Estimated by a model fitted to DFT

formula, space group, system, functional, result
cassiterite (tin dioxide), -, complex of a C-for-Sn substitution and a S-for-O substitution, ML-hybrid DFT (HSE06), "binding energy of the complex (neutral pair from neutral constituents, > 0 is attractive) 1.54 eV"
gallium nitride, -, complex of a P-for-Ga substitution and a Ga monovacancy, estimated hybrid DFT (HSE06), "binding energy of the complex (P_{Ga} (q = +2) + V_{Ga} (q = -2) → (P_{Ga}–V_{Ga}) (q = 0), > 0 is attractive) 2.49 eV"
alpha-SnO, P4/nmm, "K on Sn's site next to interstitial vanadium (V, which isn't a vacancy)", ML-hybrid DFT (HSE06), "binding energy of the complex (neutral pair from neutral constituents, > 0 is attractive) 1.28 eV"
silicon, -, complex of a substitutional Al impurity and an interstitial vanadium atom, ML-predicted hybrid DFT (HSE06), "binding energy of the complex (Al_{Si} (q = -1) + vanadium_{i} (q = +2) → (Al_{Si}–vanadium_{i}) (q = +1), > 0 is attractive) 1.17 eV"
3C-silicon carbide, -, complex of a Pt-for-Si substitution and an interstitial Na atom, ML-estimated hybrid DFT (HSE06), "binding energy of the complex (Fermi energy at mid-gap, > 0 is attractive) 0.84 eV"
HZO, "Pc, #7", "complex of a P-for-Hf substitution and an Y-for-Zr substitution, ordered alloy", ML-hybrid DFT (HSE06), "binding energy of the complex (P_{Hf} (q = -3) + Y_{Zr} (q = -1) → (P_{Hf}–Y_{Zr}) (q = -4), > 0 is attractive) -0.12 eV"
c-indium oxide, -, complex of a La-for-In substitution and a S-for-O substitution, surrogate hybrid DFT (HSE06), "binding energy of the complex (La_{In} (q = 0) + S_{O} (q = +4) → (La_{In}–S_{O}) (q = +4), > 0 is attractive) 0.35 eV"
c-boron arsenide, -, complex of a Ge-for-B substitution and an I-for-As substitution, estimated hybrid DFT (HSE06), "binding energy of the complex (neutral pair from neutral constituents, > 0 is attractive) 0.22 eV"
HfO2, Pca21, Ba on Hf's site next to Zr on Hf's site, surrogate hybrid DFT (HSE06), "binding energy of the complex (Ba_{Hf} (q = +1) + Zr_{Hf} (q = 0) → (Ba_{Hf}–Zr_{Hf}) (q = +1), > 0 is attractive) 0.04 eV"
diamond-cubic Ge, Fd-3m, In on Ge's site next to interstitial Cl, ML-predicted hybrid DFT (HSE06), "binding energy of the complex (Fermi energy at the valence band edge, > 0 is attractive) 0.59 eV"
beta-silicon nitride, "P6_3/m, #176", complex of a B-for-Si substitution and a Lu-for-Si substitution, ML-predicted hybrid DFT (HSE06), "binding energy of the complex (neutral pair from neutral constituents, > 0 is attractive) 1.27 eV"
indium phosphide, -, complex of a Hf-for-In substitution and a P monovacancy, estimated hybrid DFT (HSE06), "binding energy of the complex (Fermi energy at the valence band edge, > 0 is attractive) -0.83 eV"
beta-gallium oxide, -, complex of a Mo-for-Ga substitution and a S-for-O substitution, estimated hybrid DFT (HSE06), "binding energy of the complex (neutral pair from neutral constituents, > 0 is attractive) 0.06 eV"
zircon-type hafnium silicate, -, complex of an As-for-O substitution and a F-for-O substitution, ML-estimated hybrid DFT (HSE06), "binding energy of the complex (As_{O} (q = +5) + F_{O} (q = +1) → (As_{O}–F_{O}) (q = +6), > 0 is attractive) -1.54 eV"
sinoite (disilicon dinitride oxide), -, complex of an interstitial Mn atom and an interstitial vanadium atom, ML-estimated hybrid DFT (HSE06), "binding energy of the complex (Mn_{i} (q = 0) + vanadium_{i} (q = -1) → (Mn_{i}–vanadium_{i}) (q = -1), > 0 is attractive) 1.26 eV"
baddeleyite (zirconia), -, complex of a Be-for-Zr substitution and a Zr monovacancy, ML-hybrid DFT (HSE06), "binding energy of the complex (Be_{Zr} (q = -2) + V_{Zr} (q = -2) → (Be_{Zr}–V_{Zr}) (q = -4), > 0 is attractive) 0.59 eV"